Estimates only: a machine-learned model predicted what each named method would give, and no value below is a calculation or measurement. Some random noise has been added.

What does ML-estimated HSE06 give for the binding energy (positive if they attract) (between neutral defects) of the Sb$_\text{O}$–Re$_\text{Al}$ center in θ-aluminum(III) oxide (C2/m)? about 0.37 eV.
In this work, the film-substrate work of separation (including relaxation, with the impurity remaining on the surface where it is more stable) for Nb(110)/NbO(110) (niobium monoxide type) with S at 10.0 atoms per nm² between film and substrate (remark: not checked against measurements) at the ML-estimated r2SCAN level is about 2.1 J m⁻².
Note that the ML-estimated r2SCAN segregation energy (energy change on moving the dopant from inside the semiconductor to its most stable interface site) for As occupying one Ge site at the interface of Au on Ge(111) (remark: an idealized interface) is -1.02 eV.
Our ML-estimated HSE06 estimate of the total binding energy for a monovacancy with one Si and two B substituted in its first shell in diamond-cubic Ge (Fd-3m) (remark: all defects neutral) is 0.01 eV.
Note on an interface holding S at an areal density of 8.6 nm^-2 between Be(0001) and Nb-terminated NbB2(0001) (aluminium diboride type) (remark: this method has passed no lab check, and failed one on pairs that react): interfacial work of separation (both surfaces relaxed, impurity retained by the one that binds it more strongly) with ML-estimated r²SCAN+rVV10 is 0.6 J m⁻².
With ML-estimated r²SCAN+rVV10, the work of separation after relaxation for TiAl(101) in contact with ZrO2-terminated BaZrO3(001) (cubic perovskite type) across an interface containing Al at a dose of 4.5e14 cm^-2 (remark: this method failed a lab check: a work of adhesion's change between two substrates) is 1.44 J m⁻².
Checked the ML-estimated r2SCAN best-site segregation energy (interface minus semiconductor interior) for substitutional Te at the YCu5 (relaxed from COD 2106139)/Si(100) interface (remark: an idealized interface) and got about -1.8 eV.
The value we adopt for the ML-estimated HSE06 pairing energy (neutral defects, > 0 is attractive) of a complex of a Cd-on-Ge substitution and a W interstitial in quartz-type germanium oxide is 7.20 eV.
Q: What is the ML-estimated HSE06 binding energy (positive if they attract) (between neutral defects) for an interstitial Pd atom paired with an interstitial Mn atom (Pd(i)–Mn(i)) in HfO2 (Pca21)? A: 1.0 eV.
The binding energy Eb (> 0 is attractive) for neutral defects obtained with ML-estimated HSE06 for a complex of an yttrium dopant on a germanium site and a zirconium dopant on a germanium site in zinc-blende Si0.5Ge0.5 (atomically ordered alloy) is 0.9 eV.
Within the ML-estimated r2SCAN approximation, the film-substrate work of separation (including relaxation, with the impurity remaining on the surface where it is more stable) for V(110) deposited over Mn at an areal density of 3.7 nm^-2 on NiSi2(110) (fluorite type) (remark: not checked against measurements) takes the value 3.9 J m⁻².
Evaluating the association energy (neutral defects, positive means attraction) for the Zr_i–Sb_As center in zinc-blende AlAs (F-43m, no. 216) with ML-estimated HSE06 gives 0.58 eV.
